All results below come from a machine-learned surrogate that estimates what the named method would give; none is a calculation or measurement. Some random noise has been added.

The ML-predicted r²SCAN+rVV10 functional places the separation energy per unit area (after relaxation, impurity kept on the side that minimizes the energy) for tin(100) on hafnium oxide (001) (baddeleyite type) with H at a coverage of 0.83 ML where the two meet (remark: this method failed a lab check: a work of adhesion's change between two substrates) at 0.3 J/m^2.
Density functional theory with ML-predicted r²SCAN puts the work of separation (relaxed, with the impurity staying on whichever surface gives the lower energy) for the nickel monoaluminide (110)/fluorite-type nickel disilicide (110) interface with 11.7 atoms of O per square nanometre (remark: not checked against measurements) at about 0.5 J/m^2.
Density functional theory with ML-predicted r²SCAN+rVV10 puts the work of adhesion (energy per area to part the interface into relaxed surfaces, leaving the impurity where the energy is lower) for the nickel(001)/delafossite-type PdCoO2(01-12) interface with O at a dose of 9.4e14 cm^-2 (remark: this method has passed no lab check, and failed one on pairs that react) at about 1.8 J/m^2.
With ML-predicted r²SCAN+rVV10, the relaxed adhesion energy (work per area to split the interface, minimized over which surface keeps the impurity) for titanium aluminide (101) on fluorite-type calcium fluoride (111) with N at a dose of 8.9e14 cm^-2 between them (remark: this method failed a lab check: a work of adhesion's change between two substrates) is about 0.54 J/m^2.
Density functional theory with ML-predicted r²SCAN+rVV10 puts the work of separation (relaxed separated slabs minus the joined interface, per unit area, with the impurity on its preferred side) for a film of thallium(0001) on molybdenum disilicide-type molybdenum disilicide (001) with Cl at 1.44 monolayer coverage at the interface (remark: this method has passed no lab check, and failed one on pairs that react) at about 0.78 J/m^2.
If ML-predicted r²SCAN is used for a layer of lanthanum(111) on a substrate of Hf-terminated aluminium diboride-type hafnium diboride (0001) with Cr at 5.2 atoms per nm² sandwiched between them (remark: not checked against measurements), the resulting relaxed adhesion energy (work per area to split the interface, minimized over which surface keeps the impurity) is about 2.7 J/m^2.
Within ML-predicted r²SCAN, the interfacial work of separation for tungsten(110) deposited over B at 0.57 monolayer coverage on tantalum nitride (001) (rock salt type) (remark: not checked against measurements) comes to about 3.30 J/m^2.
Density functional theory with ML-predicted r²SCAN puts the relaxed film-substrate work of separation for an interface holding a sheet density of 1.0e15 N atoms per cm² between titanium nitride (001) and α-MoB-type molybdenum monoboride (112) (remark: not checked against measurements) at 0.8 J/m^2.
Turning to an overlayer of rhenium(0001) on molybdenum disilicide-type molybdenum disilicide (001) with S at 7.0 atoms per nm² at the buried interface (remark: not checked against measurements), the ML-predicted r²SCAN film-substrate work of separation (including relaxation, with the impurity remaining on the surface where it is more stable) amounts to 0.5 J/m^2.
The ML-predicted r²SCAN+rVV10 number for the work of separation after relaxation of an overlayer of palladium(001) on X2 oxyorthosilicate-type yttrium orthosilicate (-111) with O at an areal density of 11.9 nm^-2 at the buried interface (remark: this method failed a lab check: a work of adhesion's change between two substrates) is 0.8 J/m^2.
With the ML-predicted r²SCAN functional, the work of separation (relaxed, with the impurity staying on whichever surface gives the lower energy) for molybdenum disilicide-type tungsten disilicide (001) coated with indium(101), with 8.5 atoms of S per square nanometre at the boundary (remark: not checked against measurements) works out to about 0.7 J/m^2.
